Machine-learning estimates, not calculations

When orthorhombic IrSi(010) on a cubic GaSb(110) substrate is calculated with ML-r2SCAN+rVV10 (remark: this method failed a lab check: work of separation), the work of separation per unit area is 1.9 J/m^2.
We ran ML-r2SCAN+rVV10 on tetragonal PaAs<sub>2</sub>(001) on a hexagonal PtSb(10-10) substrate and found that its work of separation per unit area is 0.8 J/m^2.
When ZrC(001) (rock salt type) with an Al(111) overlayer is calculated with ML-r2SCAN+rVV10 (remark: this method has passed no lab check, and failed one on pairs that react), the interface separation energy is 2.2 J/m^2.
When hexagonal Co(0001) on a rhombohedral SbI<sub>3</sub>(0001) substrate is calculated with ML-r2SCAN+rVV10 (remark: this method failed a lab check: work of separation), the work of separation per unit area is 0.9 J/m^2.
When rhombohedral TlErS<sub>2</sub>(0001) on a monoclinic In<sub>6</sub>S<sub>7</sub>(101) substrate is calculated with ML-r2SCAN+rVV10, the work of separation per unit area is 0.3 J/m^2.
When Im-3m Na(100) on P63/mmc Pt2Si3(10-10) is calculated with ML-r2SCAN+rVV10, the work of separation per unit area is 1.4 J/m^2.
We ran ML-r2SCAN+rVV10 on Fe2P-type Pd<sub>2</sub>Si(10-10) on a full-Heusler Co<sub>2</sub>MnSn(111) substrate and found that its work of separation per unit area is 4 J/m^2.
When CsCl-type TiTc(111) on a trigonal CaMg<sub>2</sub>As<sub>2</sub>(0001) substrate is calculated with ML-r2SCAN+rVV10 (remark: this method failed a lab check: work of separation), the work of separation per unit area is 3 J/m^2.
When cubic CoSi<sub>2</sub>(110) on a delafossite PtCoO<sub>2</sub>(01-12) substrate is calculated with ML-r2SCAN+rVV10, the work of separation per unit area is 2.8 J/m^2.
We ran ML-r2SCAN+rVV10 on I4/mmm Pt2Si(112) on C2/c Ta2O5(110) (remark: this method failed a lab check: work of separation) and found that its work of separation per unit area is 1 J/m^2.
When Pnma HfSi(001) on F-43m YPtSb(110) is calculated with ML-r2SCAN+rVV10 (remark: this method failed a lab check: work of separation), the work of separation per unit area is 2.5 J/m^2.
We ran ML-r2SCAN+rVV10 on cubic ZrC(100) on a tetragonal Sr<sub>3</sub>Ti<sub>2</sub>O<sub>7</sub>(001) substrate (remark: this method failed a lab check: work of separation) and found that its work of separation per unit area is 0.8 J/m^2.